Approximate values from a learned model for possibly hypothetical materials (not first-principles results).

## orthorhombic K3SbSeS3 (Cmc21)
ML-r2SCAN meta-GGA results
hole mass: 2.68 m_e

## glassy (Ti0.6Hf0.37Ge0.03)O2
ML-r²SCAN+rVV10 results
remark: a learned potential made the glass
density: 6.11 g/cm³

## CaLaO(BO3) (Pnma), at 300 K
ML-r2SCAN meta-GGA results
isotopically pure lattice thermal conductivity: 2.80 W/(m K)

## glassy Te-Ge-Se (37 at.% Ge and 18 at.% Se, balance Te)
ML-r²SCAN+rVV10 results
remark: a learned potential made the glass
Young's modulus: 23.0 GPa

## hexagonal Zr2HfN(21-30) surface (P63/mmc)
ML-r²SCAN+rVV10 results
surface energy: 2.17 J/m2

## tetragonal Co3Pd2 (I4/mmm)
ML-r2SCAN meta-GGA results
shear modulus: 75 GPa

## silver containing dissolved tin at 400 kelvin
ML-r2SCAN meta-GGA results
free energy of segregation to grain boundaries: -0.17 eV

## cubic Sc4Ni3Ir (Im-3m)
ML-r2SCAN meta-GGA results
bulk modulus: 131 GPa

## Te7Al3 (C2/m)
ML-r2SCAN meta-GGA results
plasma frequency: 2.72 eV

## amorphous Ga11Si7Se43Te39
ML-HSE06 hybrid DFT results
remark: a learned potential made the glass
predicted gap without tail states: 1.54 eV

## tetragonal Sr4In2O (I41/amd)
ML-r²SCAN+rVV10 results
shear modulus: 27.6 GPa

## IrWSb4C6O6F26 (P1)
ML-r²SCAN+rVV10 results
predicted band gap: 0.91 eV

## tetragonal Gd2W2O7 (I41/a)
ML-PBEsol+U results
remark: without LO-TO splitting
highest zone-center phonon: 742 cm-1

## rhombohedral K4HgCdAsP (R3m)
ML-r2SCAN meta-GGA results
shear modulus: 8.5 GPa

## Hf4PSe5 (C2/m), (110) surface
ML-RPBE results
adsorption energy of CO by RPBE: -0.78 eV

## LiMgGeGaTe4 (I-4), (102) surface
ML-r²SCAN+rVV10 results
surface energy: 0.37 J/m2

## interface between Lu3Nb and a-SiO2
ML-r2SCAN meta-GGA results
remark: a learned potential made the glass; this method failed a lab check
effective work function: 3.28 eV

## triclinic Au2S2Cl7F7 (P-1)
ML-r²SCAN+rVV10 results
hole mass: 6.4 m_e

## rhombohedral Ir3WRe5(01-12) surface (R-3)
ML-r2SCAN meta-GGA results
surface energy: 3.14 J/m2

## monoclinic Cd2SiSnSb2As2 (Cc)
ML-r2SCAN meta-GGA results
predicted band gap: 0.16 eV

## orthorhombic Mo3HSF23 (Pnma)
ML-r²SCAN+rVV10 results
electron effective mass: 31 m_e

## rhombohedral Li2ZnSeS (R3m)
ML-r2SCAN meta-GGA results
bulk modulus: 48.5 GPa

## F-43m TiNiSn(110) on P-3m1 Tm2O2S(0001)
ML-r²SCAN+rVV10 with HSE06 band edges results
remark: 4f levels left out
valence offset (film less substrate): 2.30 eV

## Pt3Sn(111) on ZnO(11−20) (wurtzite structure)
ML-r²SCAN+rVV10 with HSE06 band edges results
electron barrier: 0.44 eV

## cubic Ag (Fm-3m), dilute Ga dopant
ML-r2SCAN meta-GGA results
heat of solution from its element: -0.03 eV

## triclinic C12H16N2O5S (P-1)
ML-HSE06 hybrid DFT results
electronic permittivity: 2.72

## orthorhombic Sc2(HPO3)3 (Pnma)
ML-r2SCAN meta-GGA results
electronic permittivity by r2SCAN: 2.73

## tetragonal EuRu2As2(1 1 0) surface (I4/mmm)
ML-r2SCAN meta-GGA results
work function: 3.85 eV

## amorphous W78Al18Ta4
ML-r2SCAN meta-GGA results
remark: a learned potential made the glass
formation energy: 0.31 eV/atom

## SiO2/HfO2 (amorphous, dipole layer: Tb oxide, cation dose: 10.9×10¹⁴/cm²)
ML-r2SCAN meta-GGA results
remark: a learned potential made the glass; this method failed a lab check; the HfO2 is largely crystalline
threshold shift: -0.410 V

## W(111)–ML GaTe interface
ML-r²SCAN+rVV10 results
unrelaxed work of separation: 3.29 J/m²

## orthorhombic Ti2Sn(0 1 0) surface (Pnma)
ML-r2SCAN meta-GGA results
work function: 4.28 eV